Surrogate-model predictions for materials that may not exist (not simulated directly)

Pb(111) on BeO(11−20) (wurtzite structure) by ML-r2SCAN+rVV10 (remark: this method failed a lab check) => work of separation 0.33 J/m²
zinc(0001)/tantalum(V) nitride (110) (pseudobrookite type) stack by ML-r2SCAN+rVV10 (remark: this method failed a lab check) => work of separation 0.87 J/m²